Surrogate-model predictions

estimated HSE06 predicts that an Al atom occupying a Hf site paired with a Co_i interstitial in Hf0.5Zr0.5O2 in hafnia's polar orthorhombic form, with Hf and Zr in alternate (001) planes (remark: shallow levels aren't counted) has a transition level above valence band (0/-1) of 4.41 eV. surrogate HSE06 gives K on Al's site next to Mg on Al's site in α-Al2O3 [R-3c] (remark: shallow levels aren't counted) a -2/-3 ionization level above the VBM of 2.74 eV. surrogate HSE06 predicts that Ga on N's site next to S on N's site in β-Si3N4 (remark: shallow levels aren't counted) has a ε(+3/+2) referenced to the valence band edge of 0.4 eV. estimated HSE06 gives the F interstitial next to the P-on-O substitution in ferroelectric orthorhombic HfO2 (remark: shallow levels aren't counted) a transition level above valence band (+4/+2) of 2.23 eV. estimated HSE06 predicts that substitutional Ga on the As sublattice next to Ta replacing a Ga atom in ZB GaAs (remark: shallow levels aren't counted) has a transition level above valence band (+1/0) of 0.18 eV. surrogate HSE06 predicts that Ta on In's site next to interstitial K in zinc-blende InP [F-43m] (remark: shallow levels aren't counted) has a ε(+2/+1) above the valence band maximum of 0.82 eV. ML-predicted HSE06 gives C on Hf's site next to W on Si's site in hafnon, HfSiO4 (remark: shallow levels aren't counted) a transition level above valence band (-2/-3) of 5.95 eV. surrogate HSE06 predicts that a nearest-neighbor pair of an extra, interstitial N atom and Ga substituting for B in BN [F-43m] (remark: shallow levels aren't counted) has a ε(0/-1) referenced to the valence band edge of 3.1 eV. ML-predicted hybrid DFT (HSE06) gives Ga on Si's site next to interstitial vanadium (V, which isn't a vacancy) in 4H-SiC [P63mc] (remark: shallow levels aren't counted) an ε(0/+) − E$_{v}$ of 1.97 eV. surrogate HSE06 gives a nearest-neighbor pair of an extra, interstitial nitrogen atom and an Al_i interstitial in wurtzite AlN (remark: shallow levels aren't counted) a ε(+2/0) − E_V of 3.65 eV.